Please note that all values here are machine-learned estimates of the indicated method's results, not actual calculations or measurements. Some random noise has been added.

Applied to a monovacancy with three Mg substituted in its first shell in Ge (Fd-3m) with the Ti interstitial attached, surrogate HSE06 gives the interstitial trapping energy (energy before capture minus energy after, neutral charge states throughout) as 2.5 eV.
For Zn substituting for Si and the Fe interstitial on neighbouring sites in Si (Fd-3m), the pairing energy (isolated neutral defects minus neutral pair, positive if bound) at the surrogate HSE06 level of theory is about 1.7 eV.
Modelling a vacancy decorated with one Si and one P on adjacent substitutional sites in germanium (remark: all defects neutral) with surrogate HSE06, one finds that the total vacancy-dopant binding energy is 1.2 eV.
Surrogate HSE06 puts the defect-pair binding energy for a single Ni interstitial adjacent to Nb at an interstitial site in Si (Fd-3m) (remark: all defects neutral) at 1.3 eV.
The surrogate HSE06 number for the incremental interstitial binding energy of the defect in germanium made by adding the Ni_i defect to a cluster of four Zn substituted next to a vacancy (remark: all defects neutral) is 0.9 eV.
For the nearest-neighbour pair of Ta substituting for Si and one Ni atom in place of a host Ge atom in SiGe, ordered as zinc blende (the real alloy is random), the binding energy (energy released when two neutral defects form a neutral pair) at the surrogate HSE06 level of theory is 2.44 eV.
For the pair binding energy for one As atom in place of a host Ge atom paired with Re on a host lattice site at nearest-neighbour distance in Ge (Fd-3m) (remark: all defects neutral), the surrogate HSE06 value is 1.4 eV.
The short answer is that the surrogate HSE06 neutral-pair binding energy (positive when the pair is more stable than its separate neutral parts) for Ni substituting for Si and substitutional H in adjacent positions in the Si lattice is 1.8 eV.
Going by surrogate HSE06, the defect-pair binding energy (all species neutral, positive for attraction) for one Ru atom in an interstitial position immediately neighbouring an interstitial Hf atom in SiGe, ordered as zinc blende (the real alloy is random) should be about 1.3 eV.
The surrogate HSE06 prediction for the neutral-interstitial binding energy of interstitial Co added to a vacant site bordered by four As in substitutional positions in silicon is about 2.1 eV.
We report the surrogate HSE06 pair binding strength (energy by which the neutral pair lies below its separate neutral constituents) for a single Cl interstitial next to substitutional Co in germanium as 1.10 eV.
For a complex of a single Cu atom replacing Si and Cu at an interstitial site at nearest-neighbour separation in Si, the neutral complex binding energy expected from surrogate HSE06 is 1.95 eV.
Turning to a vacant site bordered by one Zn in substitutional positions in Si (Fd-3m) with an interstitial O atom attached (remark: all defects neutral), the surrogate HSE06 interstitial trapping energy amounts to 2.33 eV.
For the Cr_i defect adjacent to Nb on a host lattice site in Ge (Fd-3m), we find the surrogate HSE06 pair stabilization energy (energy saved by combining two neutral defects into a neutral complex) to be 1.98 eV.
